Compound, Method, Remark, Density [g/cm^3]
a-Sn0.34Ga0.34Al0.32O1.67, ML-r²SCAN+rVV10, a learned potential made the glass, 5.28
a-Si0.8Y0.2OxNy (N/(N+O) = 0.78), ML-r²SCAN+rVV10, a learned potential made the glass, 3.50
amorphous Zr47Ti44Si9, ML-DFT-r2SCAN, a learned potential made the glass, 5.58
a-Si0.8Ca0.2OxNy (N/(N+O) = 0.85), ML-r²SCAN+rVV10, a learned potential made the glass, 2.96
a-Hf0.7Mg0.16Ca0.07Si0.07OxNy (N/(N+O) = 0.11), ML-r²SCAN+rVV10, a learned potential made the glass, 7.97
a-Hf0.61W0.39O2.39, ML-r²SCAN+rVV10, a learned potential made the glass, 7.48
amorphous Sn77Ga15In8 oxide, ML-r²SCAN+rVV10, a learned potential made the glass, 6.47
a-Ga0.56Sn0.26Al0.18O1.63, ML-r²SCAN+rVV10, a learned potential made the glass, 5.40